ML-r2SCAN with HSE06 band edges gives O vacancy in Ba9Cu2Zn4O14 (space group C2/m) (in the growth that favours it most) (remark: further charges may be stable) a defect formation energy E^f for a mid-gap Fermi level of 1.7 eV.
ML-r2SCAN with HSE06 band edges predicts that a Pb vacancy (VPb) in PbC₂O₄ (space group P2₁/c, #14) (in the growth limit that most favours this defect) (remark: further charges may be stable) has a defect formation energy E^f for a mid-gap Fermi level of 1.0 eV.
ML-r2SCAN+rVV10 gives the (211) surface of Cu(NH3)Cl (space group I213) a surface formation energy of 0.2 J/m^2.
ML-r2SCAN+rVV10 gives a-Zr₀.₈₂N₀.₁₈ (2.555 g/cm3) (remark: a learned potential made the glass) a ΔEf of -0.5 eV atom⁻¹.
ML-r2SCAN+rVV10 gives SiGa2S3 (space group Pnnm) a modulus of elasticity in shear of 20 GPa.
ML-DFT-r2SCAN gives K₂AsPPbCO₉ (space group P1, #1) an ion-clamped dielectric constant of 2.8.
ML-r2SCAN+rVV10 gives Na₂CeI₂Cl₄ (space group Pna2₁, #33) a formation energy per atom of -1.9 eV atom⁻¹.
ML-r2SCANh gives Sr7NiGe8O24 (space group P4/m) a formation energy per atom of -2.4 eV atom⁻¹.
ML-r2SCAN+rVV10 with HSE06 band edges gives TiN(001) on NaTaO3(001) (orthorhombic perovskite structure) an Ec − EF at the interface of 0.0 eV.
ML-r2SCAN+rVV10 with HSE06 band edges predicts that Na(110) on MgTiO3(0001) (ilmenite structure) has an Ec − EF at the interface of 0.6 eV.
ML-r2SCAN+rVV10 with HSE06 band edges predicts that interstitial Sc in Sc2S3 (space group C2/m) (in the growth that favours it most) (remark: further charges may be stable) has a defect formation energy E^f for a mid-gap Fermi level of -1.9 eV.
ML-DFT-HSE06 gives Zn₂Ta₂O₇ (space group P-1, #2) an ion-clamped dielectric constant of 3.9.